Calculated results with some random noise added

formula; space group; case; theory; remark; result
4H-SiC; -; Ti on Si's site next to interstitial C; approximate HSE06; -; transition level for -1/-2 relative to the VBM 2.45 eV
beta-Ga2O3; -; Sn_Ga substitutional defect and a single Li atom replacing Ga on neighbouring sites; approximate HSE06; -; location of ε(+1/0) above the valence band edge 1.27 eV
θ-Al₂O₃; #12; vanadium hopping between interstitial positions, q = +3, unpaired electrons: 2; approximate DFT (r2SCAN); -; migration energy (Em) parallel to [0 1 0] 1.25 eV
alpha-quartz SiO2; P3221; nearest-neighbour configuration of an extra Li atom between lattice sites and a single S atom replacing O; approximate HSE06; "S_O–Li_i(+1) is lower with its parts further apart; S_O(+2) may not be converged; the host may rearrange around S_O(+2)"; binding energy when E_F lies at the valence band's top -2.21 eV
HfZrO4; Pc; first-neighbour pair formed by the V_O defect and the Y-on-Hf substitution, an ordered alloy; approximate HSE06; -; stabilization energy of the pair in Y_Hf(-1) + v_O(-2) → Y_Hf–v_O(-3) 0.22 eV
baddeleyite-type HfO2; -; Zr on the Hf sublattice immediately neighbouring an extra F atom between lattice sites; approximate HSE06; "Zr_Hf–F_i(+1) can rearrange into a lower defect; Zr_Hf–F_i can rearrange into a lower defect; F_i(+1) can rearrange into a lower defect; F_i can rearrange into a lower defect"; binding energy (positive if they attract) (Zr_Hf(0) + F_i(+1) → Zr_Hf–F_i(+1)) 0.01 eV
wurtzite GaN; -; substitutional Mn on the Ga site and substitutional P on the N site on neighbouring sites; approximate HSE06; -; charge-neutral pair binding energy 0.78 eV
crystalline InGaZnO4, with Ga and Zn ordered in rows; -; Mg replacing a Zn atom next to the Zn vacancy; approximate HSE06; -; pair binding energy for a Fermi level at the conduction band's bottom 0.12 eV